| crystal | symmetry | method | efficiency of an ideal solar cell 0.5 μm thick by direct absorption [%] |
|---|---|---|---|
| As1 F5 O1 Rb2 | Pca21 | ML-r2SCAN shifted to the HSE06 gap | 0.0 |